Calculated results with some random noise added

polar orthorhombic HfO2, vacancy on the Hf site paired with an extra, interstitial H atom by approximate HSE06 (remark: the host may rearrange around v_Hf–H_i(+2); a lower state of v_Hf–H_i(+2) may be missing; v_Hf(0) can rearrange into a lower defect; the host may rearrange around v_Hf(0); v_Hf can rearrange into a lower defect) → binding energy (positive if they attract) (v_Hf(0) + H_i(+1) + h⁺ → v_Hf–H_i(+2)) 0.96 eV